Dy<sub>2</sub>GeBr<sub>2</sub> (R-3m); an ML model of a calculation of effective masses (r²SCAN on HSE06+D3's structure, without spin-orbit coupling); average hole effective mass 0.92 m0
Mg<sub>4</sub>Ti<sub>3</sub>Zn<sub>2</sub>F<sub>24</sub> (P1); ML-r2SCAN; hole effective mass m<sub>p</sub>* 15.4 m0
GdSc<sub>3</sub>O<sub>6</sub> (P2<sub>1</sub>2<sub>1</sub>2<sub>1</sub>); ML-r2SCAN; hole effective mass m<sub>p</sub>* 7.7 m0
MnSiTiO6 (C2/m); ML-r²SCAN+U; hole effective mass m<sub>p</sub>* 2.25 m0
Cu2CeNa2Se4 (C2/m, no. 12); ML-r²SCAN+rVV10; hole effective mass m<sub>p</sub>* 1.33 m0
BiSiBO<sub>5</sub> (P2); ML-r2SCAN; hole effective mass m<sub>p</sub>* 1.80 m0
LiCoBr<sub>2</sub>F (P2<sub>1</sub>/m); ML-r²SCAN+U; hole effective mass m<sub>p</sub>* 2.37 m0
C<sub>5</sub>H<sub>7</sub>N<sub>2</sub>O<sub>3</sub>SiCa (P2<sub>1</sub>/c); ML-r²SCAN+rVV10; hole effective mass m<sub>p</sub>* 8.5 m0
Bi4Te3S3 (P21/c); ML-r²SCAN+rVV10; hole effective mass m<sub>p</sub>* 0.64 m0
B<sub>4</sub>VO<sub>7</sub> (Cmcm); ML-r²SCAN+U; hole effective mass m<sub>p</sub>* 18.0 m0
InIrS3 (I41/amd); ML-r²SCAN+rVV10; hole effective mass m<sub>p</sub>* 1.28 m0
C<sub>7</sub>H<sub>11</sub>N<sub>3</sub>O<sub>4</sub> (P2<sub>1</sub>); ML-r²SCAN+rVV10; hole effective mass m<sub>p</sub>* 8.7 m0
Lu<sub>3</sub>TiCuO<sub>7</sub> (P1); ML-r2SCAN; hole effective mass m<sub>p</sub>* 6.4 m0
Cr<sub>2</sub>Se<sub>2</sub>ClBr (Pmm2); ML-r²SCAN+rVV10; hole effective mass m<sub>p</sub>* 0.53 m0
Ba8Bi15PO48 (P312); ML-r2SCAN; hole effective mass m<sub>p</sub>* 9.4 m0
C<sub>10</sub>H<sub>18</sub>N<sub>4</sub>O<sub>3</sub> (Cmcm); ML-r²SCAN+rVV10; hole effective mass m<sub>p</sub>* 5.6 m0